{"compound": "F11 O5 Sb7", "space_group": "C2", "method": "ML-r2SCAN", "electron effective mass m* [m_e]": 2.33}
{"compound": "Ce7 S48 Sb24 Tl1", "space_group": "Cm", "method": "ML-HSE06+D3", "ΔEf [eV atom⁻¹]": -0.71}
{"compound": "stack with a mixed oxide of germanium (50%) and zirconium (50%) between amorphous SiO2 and amorphous HfO2", "method": "ML-r2SCAN", "remark": "a learned potential made the glass; this method failed a lab check; the HfO2 is largely crystalline", "ΔVth [V]": -0.083}
{"compound": "amorphous (WO3)0.67(ZrO2)0.26(TiO2)0.07", "method": "ML-r2SCAN+rVV10", "remark": "a learned potential made the glass", "Young's modulus [GPa]": 48.1}
{"compound": "P4/nmm Ta2Se(001) on P-4m2 AlGaAs2(100) [zincblende (110)]", "method": "ML-r2SCAN+rVV10 with HSE06 band edges", "remark": "this method failed a lab check", "Schottky barrier Φn [eV]": 0.56}
{"compound": "amorphous (SiO2)0.667(Al2O3)0.24(Y2O3)0.093", "method": "ML-r2SCAN+rVV10", "remark": "a learned potential made the glass", "Young's modulus [GPa]": 90}
{"compound": "junction between Ge0.53125Si0.46875 and Ge0.125Si0.875, pseudomorphic on Si0.5Ge0.5(001)", "method": "ML-HSE06 with spin–orbit coupling", "remark": "this method failed a lab check", "valence band step from the second layer to the first layer [eV]": 0.23}
{"compound": "Ca3 Ge3 O12 Sc2", "space_group": "Ia-3d", "system": "paired Ca-on-Sc and Sc-on-Ca antisites, charge: 0", "method": "ML-r2SCAN", "antisite pair formation energy (nearby sites) [eV]": 1.85}